# Predictions of a model fitted to DFT (not first-principles results)

We ran ML-DFT (r2SCAN) on InMg3Pt3 (No. 166) and found that its heat of formation is -0.74 eV atom⁻¹.
When Er and S on each other's sites in CeEr3S6 (No. 11) (charge: 0) is calculated with ML-r2SCAN+rVV10, the total energy change on exchanging the positions of two nearby atoms is 7.42 eV.
We ran ML-DFT (r2SCAN) on the (001) face of AlPdTm (No. 62) and found that its E_vac − E_F is 3.46 eV.
We ran ML-DFT (r2SCAN) on the (10-10) face of Ge4Mn (No. 194) and found that its E_vac − E_F is 4.44 eV.
When the β-Al1.25In0.5Ga0.25O3/β-Ga2O3 interface on β-AlIn0.5Ga0.5O3(010) is calculated with an ML model of a dielectric-dependent hybrid+SOC (remark: this method failed a lab check), the conduction band offset E_c(β-Ga2O3) − E_c(β-Al1.25In0.5Ga0.25O3) is -0.44 eV.
When Sc7Ti8SnBi3P5 (P4mm) is calculated with ML-DFT (r2SCAN), the free-carrier plasma frequency is 2.18 eV.
We ran ML-r2SCAN+rVV10 on a-Ta-N (28 at.% N, balance Ta, 2.123 g/cm3) (remark: a learned potential made the glass) and found that its energy of formation ΔE_f is -0.51 eV atom⁻¹.
When the (130) face of LuO4Ta (No. 15) is calculated with ML-r2SCAN+rVV10, the E_vac − E_VBM is 7.11 eV.